Machine-learning estimates, not calculations

Crystal & Symmetry & System & Method & Association energy (neutral defects, positive means attraction) [eV] \\
\hline
α-Al2O3 & R-3c & Re on Al's site next to interstitial O & ML-predicted HSE06 hybrid DFT & 2.57 \\